Estimates, from a fitted model

Columns: ML-estimated fundamental band gap [eV]; ML-estimated modulus of elasticity [GPa]; ML-estimated thermal conductivity [W m⁻¹ K⁻¹]; ML-estimated shear modulus μ [GPa]; ML-estimated compression modulus [GPa]
Li2Sc2SnHgSe7: 1.43 50.0 0.77 19.6 40.7
BaSnO2: 2.49 65 2.0 25.3 51
NaLaCdTe3: 1.86 34.1 0.79 13.3 25.7
Mn0.94Co0.06Te: 1.60 49.0 2.0 19.0 38.1
Ni0.94Cu0.06S: 0.43 124 11 48.0 108
CsGeTe3: 0.90 17.2 0.59 6.8 12.7
Sn0.96Si0.04S2: 2.20 50 3.3 20.3 29.5
Li2Ca2Ge2O7: 5.47 102 2.9 39.7 76
Sr3Er2Te5Cl2: 2.03 51 1.0 20.3 36.4
InTe1.96Se0.04Cu: 0.97 52 3.7 19.7 42.4
Mo1.8W0.2SBr2: 1.42 39.7 1.6 15.8 28.4
PO: 4.95 27.3 7.7 11.4 12.5
Al0.9Ga0.1As0.56P0.44 (F-43m, cubic): 2.18 113 16 45.3 80
SrLi6Te3W3Se19: 1.38 31.5 0.77 12.5 24.4
Sr2In0.85Dy0.15NbO6: 3.65 185 2.4 72 151
AgPt(PS3)2 (P-1): 1.87 30.7 1.7 12.2 22.0
Sr2Co0.9Fe0.1Te0.9O6: 3.00 142 2.7 56 142
Al0.9In0.1N: 4.96 286 19 115 193
PrZn2.9Cd0.1P3: 0.53 104 2.7 42.0 72
Ga1.634Al0.086As0.26S3: 2.85 56 1.5 21.8 38.7
Rb2LaCl5: 6.74 24.7 0.9 9.6 20.1
Ca2Zr3CuRuO7: 1.26 188 2.1 75 145
SrAu4Se6.3S0.7: 1.01 37.9 0.53 14.5 37.2
Au(SbF6)2: 2.53 25.9 1.6 10.1 18.9
CrSiSe3: 1.13 55 2.0 22.3 42.2
Cs2PdBr5.88I0.12: 1.59 15.7 0.56 6.2 12.6
Sr0.75Ba2.25Bi1.06N0.97O0.05: 0.84 46.5 0.9 18.8 33.5
K0.05Na0.95AsSe2: 1.85 27.6 1.0 10.9 20.2
RbSnBr2Cl (Pm-3m, cubic): 2.11 23.4 0.71 8.8 19.3
InAg(SO4)2: 4.17 62 1.8 24.5 50
Ti0.6Nb3Ru0.4O6: 0.27 224 3.3 87 187
K1.96Na0.04B4O7: 5.68 62 2.7 25.3 39.5